Crystal; Theory; Remark; Electron barrier [eV]
film of a-Al0.9Sc0.1O1.5 on indium arsenide; ML-r2SCAN with hybrid band edges; "a learned potential made the glass; this method failed a lab check"; 3.65
film of a-MgAlO3 on Ga2AsP; ML-r2SCAN with hybrid band edges; "a learned potential made the glass; this method failed a lab check"; 1.65
film of a-Nd2O3 on gallium arsenide; ML-r2SCAN with hybrid band edges; "a learned potential made the glass; this method failed a lab check; 4f levels left out"; 1.67
film of a-Gd0.9Si0.1O1.55 on gallium nitride; ML-r2SCAN with hybrid band edges; "a learned potential made the glass; this method failed a lab check"; 1.73
film of a-Zr0.9Ba0.1O1.9 on silicon; ML-r2SCAN with hybrid band edges; "a learned potential made the glass; this method failed a lab check"; 1.27
film of a-Hf0.6Zr0.4O2 on gallium nitride; ML-r2SCAN with hybrid band edges; "a learned potential made the glass; this method failed a lab check"; 1.61
amorphous Sc0.7Ge0.3O1.65 on Si; ML-r2SCAN with hybrid band edges; "a learned potential made the glass; this method failed a lab check"; 1.42
amorphous Sm1O0.91N0.39 on 4H-SiC; ML-r2SCAN with hybrid band edges; "a learned potential made the glass; this method failed a lab check; 4f levels left out"; -0.54
film of a-Hf0.7Ge0.3O2 on 4H-SiC; ML-r2SCAN with hybrid band edges; "a learned potential made the glass; this method failed a lab check"; 0.83
amorphous Sm0.6Zr0.4O1.7 on GaN; ML-r2SCAN with hybrid band edges; "a learned potential made the glass; this method failed a lab check; 4f levels left out"; 1.46
amorphous Si0.8P0.2O2.1 on monolayer MoSe2; ML-r2SCAN with hybrid band edges; "a learned potential made the glass; this method failed a lab check"; 2.51
film of a-Ge2Ho2O7 on gallium nitride; ML-r2SCAN with hybrid band edges; "a learned potential made the glass; this method failed a lab check; 4f levels left out"; 1.35
film of a-Ba0.8Sc0.2S1.1 on germanium; ML-r2SCAN with hybrid band edges; "a learned potential made the glass; this method failed a lab check"; 1.86
film of a-Mg0.8Al0.2O1.1 on SiGe; ML-r2SCAN with hybrid band edges; "a learned potential made the glass; this method failed a lab check"; 1.90
amorphous Tb2Sn2O7 on 4H-SiC; ML-r2SCAN with hybrid band edges; "a learned potential made the glass; this method failed a lab check; 4f levels left out"; -1.10
film of a-Sn0.6Hf0.4O2 on 3C-SiC; ML-r2SCAN with hybrid band edges; "a learned potential made the glass; this method failed a lab check"; -0.16
film of a-B0.5La0.5O0.91N0.39 on 1L tungsten diselenide; ML-r2SCAN with hybrid band edges; "a learned potential made the glass; this method failed a lab check"; 2.49
film of a-Al0.6Ba0.4O1.3 on 1L molybdenum diselenide; ML-r2SCAN with hybrid band edges; "a learned potential made the glass; this method failed a lab check"; 2.95
film of a-Si0.9Mg0.1O1.9 on germanium; ML-r2SCAN with hybrid band edges; "a learned potential made the glass; this method failed a lab check"; 4.27
amorphous Si0.9Al0.1N1.3 on Ge; ML-r2SCAN with hybrid band edges; "a learned potential made the glass; this method failed a lab check"; 2.44
film of a-Al0.8Y0.2O1.09N0.27 on gallium nitride; ML-r2SCAN with hybrid band edges; "a learned potential made the glass; this method failed a lab check"; 1.88
film of a-Nb0.6Zr0.4O2.3 on gallium nitride; ML-r2SCAN with hybrid band edges; "a learned potential made the glass; this method failed a lab check"; 0.90
film of a-B0.6Nb0.4O1.9 on 4H-SiC; ML-r2SCAN with hybrid band edges; "a learned potential made the glass; this method failed a lab check"; 0.43
film of a-Si0.6Tm0.4O1.8 on 4H-SiC; ML-r2SCAN with hybrid band edges; "a learned potential made the glass; this method failed a lab check; 4f levels left out"; 1.81